{"formula": "a-La-Si-Y-O (cation ratio La:Si:Y = 62:35:3)", "xc": "an ML model of a learned potential", "specific mass [g cm⁻³]": 5.1}
{"formula": "amorphous S93Sc7 oxynitride with 37% N", "xc": "an ML model of a learned potential", "specific mass [g cm⁻³]": 3.1}
{"formula": "amorphous Si75Ta18Ti7 oxynitride with 39% N", "xc": "an ML model of a learned potential", "specific mass [g cm⁻³]": 3.7}
{"formula": "a-La-Al-Si-O (cation ratio La:Al:Si = 49:35:16)", "xc": "an ML model of a learned potential", "specific mass [g cm⁻³]": 4.7}
{"formula": "a-Si₂₄.₅Mg₁₅.₇O₅₀.₃N₉.₆", "xc": "an ML model of a learned potential", "specific mass [g cm⁻³]": 2.6}
{"formula": "amorphous gallium-arsenic-antimony-sulfur (11 at.% Ga, 17 at.% As, 24 at.% Sb and 48 at.% S)", "xc": "an ML model of a learned potential", "specific mass [g cm⁻³]": 4.1}
{"formula": "a-Si₂₅.₉Sr₇Sc₄.₁O₅₉.₂N₃.₈", "xc": "an ML model of a learned potential", "specific mass [g cm⁻³]": 2.9}
{"formula": "amorphous gallium-silicon-arsenic-selenium (16 at.% Ga, 9 at.% Si, 25 at.% As and 50 at.% Se)", "xc": "an ML model of a learned potential", "specific mass [g cm⁻³]": 4.2}
{"formula": "amorphous Si45Ta41Ti10Sr4 oxide", "xc": "an ML model of a learned potential", "specific mass [g cm⁻³]": 4.4}
{"formula": "amorphous Sb59Al32Y9 oxide", "xc": "an ML model of a learned potential", "specific mass [g cm⁻³]": 4.3}
{"formula": "amorphous Ge17Te16Ga17Se33S17", "xc": "an ML model of a learned potential", "specific mass [g cm⁻³]": 4.4}
{"formula": "a-Ta-Si-Al-O (cation ratio Ta:Si:Al = 42:33:25)", "xc": "an ML model of a learned potential", "specific mass [g cm⁻³]": 4.4}
{"formula": "a-Y-Sr-Ti-O (cation ratio Y:Sr:Ti = 52:39:9)", "xc": "an ML model of a learned potential", "specific mass [g cm⁻³]": 4.5}
{"formula": "a-Ge₂₀.₂Al₁₇.₂O₅₅N₇.₅", "xc": "an ML model of a learned potential", "specific mass [g cm⁻³]": 3.5}
{"formula": "amorphous scandium-germanium-antimony-selenium (12 at.% Sc, 32 at.% Ge, 10 at.% Sb and 46 at.% Se)", "xc": "an ML model of a learned potential", "specific mass [g cm⁻³]": 4.7}
{"formula": "amorphous germanium-silicon-tellurium (2 at.% Ge, 12 at.% Si and 86 at.% Te)", "xc": "an ML model of a learned potential", "specific mass [g cm⁻³]": 5.2}